Surrogate-model predictions

| formula | space group | system | functional | association energy for W_Hf(+2) + v_Hf(-4) → W_Hf–v_Hf(-2) [eV] |
|---|---|---|---|---|
| HfO2 | Pca21 | W on Hf's site next to a vacancy of Hf | estimated HSE06 | 2.05 |